ML-r2SCAN gives monoclinic Ba4Sc2O7 [P2_1/c, No. 14] an electron DOS mass m_de of 1.10 m0. ML-r²SCAN+rVV10 predicts that tetragonal Ba3Ca3Mg2ZnAs6 [I4/mmm, No. 139] has an electron DOS mass m_de of 0.49 m0. ML-r2SCAN gives Rb6Na3Np3Co2O16 [Cm] an electron DOS mass m_de of 14.3 m0. ML-r²SCAN+rVV10 gives orthorhombic K6Ac4TbTmS12 [P222_1, No. 17] an electron DOS mass m_de of 0.97 m0. ML-r²SCAN+U predicts that RaCa3V4O12 [Pmmm] has an electron DOS mass m_de of 2.12 m0. ML-r2SCAN predicts that monoclinic Li2Ca3PuO6 [C2/m, No. 12] has an electron DOS mass m_de of 14.9 m0. ML-r2SCAN gives hexagonal Dy3CdCrO7 [P6_3, No. 173] an electron DOS mass m_de of 0.52 m0. ML-r2SCAN predicts that monoclinic Zn2(SO4)(OH)2 [C2/c, No. 15] has an electron DOS mass m_de of 0.45 m0. ML-r2SCAN gives monoclinic Ac(OH)2F [P2_1/m, No. 11] an electron DOS mass m_de of 0.48 m0. ML-r2SCAN predicts that monoclinic SrTe3O8 [C2/c, No. 15] has an electron DOS mass m_de of 1.29 m0. ML-r²SCAN+rVV10 gives orthorhombic Ra5As4 [Cmce, No. 64] an electron DOS mass m_de of 2.07 m0. ML-r²SCAN+rVV10 predicts that Se18H12BrCu2N4O2 [Ama2] has an electron DOS mass m_de of 6.3 m0. ML-r²SCAN+rVV10 gives orthorhombic I8H16Br4S4Pu [Cmcm, No. 63] an electron DOS mass m_de of 13.8 m0. ML-r2SCAN gives rhombohedral Zn3CdPdO6 [R-3c, No. 167] an electron DOS mass m_de of 1.89 m0. ML-r2SCAN gives tetragonal AgCr2PaO8 [I-4m2, No. 119] an electron DOS mass m_de of 4.3 m0. ML-r²SCAN+U predicts that Zr(VO)2(AsO4)2 [P21/c] has an electron DOS mass m_de of 8.9 m0. ML-r2SCAN gives monoclinic CsCu2H3Se2O10 [C2/m, No. 12] an electron DOS mass m_de of 14.3 m0. ML-r²SCAN+rVV10 gives monoclinic K3InS3 [P2_1/c, No. 14] an electron DOS mass m_de of 0.36 m0. ML-r²SCAN+U gives rhombohedral SbV2MoO6 [R3, No. 146] an electron DOS mass m_de of 8.1 m0. ML-r²SCAN+rVV10 gives triclinic C6H10MnN8O [P-1, No. 2] an electron DOS mass m_de of 5.0 m0. ML-r²SCAN+U gives In2FeVF6 [I4/mmm] an electron DOS mass m_de of 0.67 m0. ML-r²SCAN+rVV10 predicts that orthorhombic Cs2Cu2HfO4 [C222, No. 21] has an electron DOS mass m_de of 0.77 m0. ML-r2SCAN gives monoclinic TeC3O9 [Cc, No. 9] an electron DOS mass m_de of 7.0 m0. ML-r2SCAN predicts that triclinic GeLuHO2 [P-1, No. 2] has an electron DOS mass m_de of 1.41 m0. ML-r2SCAN gives monoclinic K4SnO3(NH2)2 [P2_1/c, No. 14] an electron DOS mass m_de of 0.47 m0. ML-r2SCAN predicts that Be3Ga2S6 [R3] has an electron DOS mass m_de of 0.72 m0. ML-r²SCAN+rVV10 gives tetragonal RbCuBr2F [I4/mmm, No. 139] an electron DOS mass m_de of 3.3 m0. ML-r²SCAN+rVV10 gives rhombohedral CsK2F3 [R3m, No. 160] an electron DOS mass m_de of 0.52 m0. ML-r²SCAN+rVV10 gives monoclinic K2TcI2Br4 [C2/m, No. 12] an electron DOS mass m_de of 5.2 m0. ML-r²SCAN+rVV10 predicts that hexagonal Sb2Si3O9 [P6_3/m, No. 176] has an electron DOS mass m_de of 2.63 m0. ML-r2SCAN predicts that hexagonal KScSn [P6_3mc, No. 186] has an electron DOS mass m_de of 3.3 m0. ML-r²SCAN+rVV10 gives LiBa2GaTe4 [P21/m] an electron DOS mass m_de of 0.44 m0.